Surrogate-model predictions for real and hypothetical materials:

We ran ML-r²SCAN on a V_Pt⁰ center in monoclinic Pb3Pt5 [#15] and found that its change in net magnetic moment per vacancy is 0.000 μ_B.